Estimates, from a fitted model

For each compound: ML-estimated bulk modulus [GPa]; ML-estimated Debye temperature θ_D [K]; ML-estimated melting point T_m [K]; ML-estimated formation energy [eV/at.]; ML-estimated total thermal conductivity [W/(m K)]
NiO$_2$ (nickel oxide) (P$\bar{3}$m1): 64, 445, 1200, -0.80, 71
Ti$_{0.58}$Nb$_{0.42}$O$_{0.0018}$ (titanium niobium oxide): 130, 242, 1700, -0.04, 10.3
Sr$_2$CaCr$_2$CuF$_{14}$: 66, 388, 1300, -3.40, 1.53
Sn$_3$As$_4$ (tin arsenide): 48, 237, 740, -0.10, 12.5
Fe0.1Mn0.9 (I-43m): 110, 419, 1400, -0.05, 6.5
Bi-Ga compound Bi$_{0.97}$Ga$_{0.03}$: 37, 116, 500, 0.01, 6.9
Zn$_2$Se$_2$PbS: 42, 200, 1100, -0.70, 0.84
KPt$_4$P$_{12}$ (potassium platinum phosphide): 130, 357, 1500, -0.57, 8.4
LaN$_2$ (lanthanum nitride): 120, 391, 1700, -1.05, 10.1
Cu$_{0.11}$Ag$_{0.89}$I (copper silver iodide) (F$\bar{4}$3m): 26, 107, 720, -0.33, 0.243
Ba4Ti3O10: 110, 386, 1800, -3.38, 1.73
AlB5H2O10: 90, 765, 990, -2.53, 5.2
Cs3Mn2Pt6: 54, 141, 1300, -0.32, 6.7
RbBO: 31, 262, 1000, -1.71, 2.22
HoAgS$_3$ (holmium silver sulfide): 64, 239, 1200, -1.21, 1.03
Ge$_2$Te: 36, 218, 830, -0.07, 3.89
Ni-Sn compound NiSn$_2$: 100, 243, 1000, -0.24, 52
PrRh9Si4 (I4/mcm): 200, 360, 1900, -0.83, 9.5
YC$_3$Au$_3$: 100, 211, 1300, 0.17, 12.5
FeN3: 65, 447, 780, 0.48, 12.9
GdCr$_2$AgO$_8$ (gadolinium chromium silver oxide): 90, 316, 1200, -2.01, 1.63
Sc$_5$Ge$_2$S$_2$: 100, 404, 1900, -1.47, 4.60
GdCo8Al3: 150, 416, 1700, -0.33, 14.9
CdLi6Se4: 37, 295, 1300, -1.29, 3.01
Ti3N8: 130, 621, 1400, -0.72, 10.1
Sb31Ir17: 150, 315, 1700, -0.42, 11.7
IrYbSe$_4$ (iridium ytterbium selenide): 62, 191, 1400, -0.93, 2.72
SnWSe$_4$ (tin tungsten selenide): 40, 181, 1100, -0.39, 1.80
Bi(InO$_2$)$_3$: 150, 364, 1700, -1.70, 2.65
Ca$_4$B$_2$AsCl$_{11}$: 22, 225, 710, -1.98, 0.99
MgGeSb2Te5: 34, 183, 840, -0.35, 0.61
Si$_{0.99}$Ga$_{0.01}$O$_{1.984}$H$_{0.019}$: 49, 582, 1500, -3.10, 5.5